## Pd in Al at 450 K
ML-r2SCAN meta-GGA results
free energy of grain boundary segregation: -0.39 eV

## Nb6W5Ni (Immm), (001) surface
an ML model of the study of adsorption in HSE06+D4 (starting from r2SCAN's structures) results
H* adsorption energy ΔE_ads (hybrid DFT, HSE06+D4): -1.22 eV

## InCrSe3 (P2_1/m)
ML-r2SCAN+rVV10 results
r2SCAN-BTE orientationally averaged lattice thermal conductivity at 300 K in the isotopically pure limit: 4.0 W m⁻¹ K⁻¹

## rhombohedral DyOF, Mg-on-Dy substitution (Mg_Dy)
ML-r2SCAN with HSE06 band edges results
remark: further charges may be stable; 4f levels left out
(0/−1) CTL above the VBM: 1.43 eV

## Y2Cl5 (P21/m), at 300 K
ML-r2SCAN+rVV10 results
phonon thermal conductivity of the isotopically pure crystal: 2.95 W m⁻¹ K⁻¹

## cubic RbF(100)/tetragonal Si3Ge(110) [diamond structure (100)]
ML-r2SCAN+rVV10 with HSE06 band edges results
valence band discontinuity ΔEv (positive if higher in RbF): -5.45 eV

## Na(ClO2)F2 (Cmcm)
ML-r2SCAN meta-GGA results
effective mass (holes): 4.4 mₑ

## CaCuMn2O6 (C2/m)
ML-r2SCAN+U results
remark: without LO-TO splitting
highest-frequency Γ mode without LO–TO splitting: 658 cm^-1

## bilayer of NiSe4As2H8O4
ML-r2SCAN+rVV10 results
remark: this method failed a lab check
energy per unit area required to separate the layers: 0.358 J m⁻²

## cubic CaSe(100)/tetragonal CuInSe2(101)
ML-r2SCAN+rVV10 results
remark: this method failed a lab check
work per unit area to separate the interface into two free surfaces: 0.39 J m⁻²

## SiO2 (P42/n), (101) surface, from the bulk band edges
ML-HSE06 hybrid DFT results
VBM depth below vacuum: 10.05 eV

## HgHf2GeTe2 (P6_3/mmc), (10-10) slab
ML-r2SCAN meta-GGA results
E_vac − EF: 4.47 eV